Estimates, from a fitted model

ML-estimated band gap [electron-volts]
F 6.13
Ba₀.₉₄Sr₀.₀₆Zn₂As₂ 0.31
Cl₁₃Dy₃Hg₃S₂Zn 3.49
Cd₂ZnS₁.₅Se₁.₅ 2.30
CuGa₀.₉₈In₀.₀₂S₂ 2.43
Sb₂Te₀.₀₉Se₂.₉₁ 1.08
Tl0.97In0.9Sn0.03Se2 1.41